Wherever a method is named below, the value is a machine-learned estimate of what it would give, not a calculation or measurement. Some random noise has been added.

For a system consisting of a substitutional Zn atom placed at the TiPt3-on-Ge(001) interface (remark: an idealized interface), the ML-estimated r2SCAN best-site segregation energy is -0.30 eV.
The ML-estimated r2SCAN functional places the dopant segregation energy (best interface site relative to the semiconductor interior, negative if the interface is preferred) for the NiSb/SiGe(001) heterointerface hosting a single H interstitial (remark: an idealized interface) at about -1.6 eV.
Checked the ML-estimated r2SCAN dopant segregation energy for one Al atom in an interstitial position in the interfacial region of amorphous Ga0.7La0.3O1.5/Si(001) (remark: an idealized interface; a learned potential made the glass) and got -3.5 eV.
When the ZrRh3 (relaxed from COD 1539035)/Si(001) interface with the Be_Si substitutional defect (remark: an idealized interface) is treated with ML-estimated r2SCAN, the best-site segregation energy (interface minus semiconductor interior) is -2.0 eV.
Next is an interstitial Zr atom at the interface of W (bcc) on Ge(111) (remark: an idealized interface), where ML-estimated r2SCAN puts the dopant segregation energy (positive if the dopant prefers the semiconductor interior to every interface site) at -3.1 eV.
The table lists the ML-estimated r2SCAN dopant segregation energy for the vanadium interstitial at the plane of contact between TiOs (relaxed from COD 1537945) and Si(111) (remark: an idealized interface) as about -1.59 eV.
We consider the Fe interstitial at the buried interface of amorphous SrO-covered SiGe(001) (remark: an idealized interface; a learned potential made the glass), for which the ML-estimated r2SCAN interface segregation energy is -0.10 eV.
Using ML-estimated r2SCAN, we find that the segregation energy per atom (most stable interface position minus a position inside the semiconductor) for As on a host lattice site at the junction of TaAl3 and Si(001) (remark: an idealized interface) is about -0.8 eV.
For interstitial Cu at the interface that Si(111) forms with IrGe (remark: an idealized interface), the interface segregation energy at the ML-estimated r2SCAN level of theory is -1.8 eV.
Turning to an interface between EuSi2 and Si(001) containing one Mn atom in an interstitial position (remark: an idealized interface), the ML-estimated r2SCAN interfacial dopant segregation energy amounts to -2.5 eV.
Note that the ML-estimated r2SCAN segregation energy per dopant atom for a single Ge atom replacing Si at the interface of Si(001) with an overlayer of Nb (remark: an idealized interface) is -0.02 eV.
If you need the segregation energy per dopant atom for N substituting for Ge at the interface between RhGe (MnP type) and Ge(001) (remark: an idealized interface), ML-estimated r2SCAN gives -1.14 eV.
The value we adopt for the ML-estimated r2SCAN segregation energy (energy change on moving the dopant from inside the semiconductor to its most stable interface site) of the Ti5Sn3/Si(001) heterointerface hosting interstitial Na (remark: an idealized interface) is -1.42 eV.
In the case of a single Zn atom replacing Si at the NbSn2 (relaxed from COD 1528219)/SiGe(110) interface (remark: an idealized interface), the minimum segregation energy (interface minus semiconductor interior, at the most favourable site) from ML-estimated r2SCAN is -1.6 eV.
